Estimates for ideal, clean interfaces

ML-r²SCAN+rVV10 predicts that P-3m1 MgBe₂N₂ (10-11) on a P6₃mc ZnO (11-20) substrate has a separation work of 1.1 J/m^2.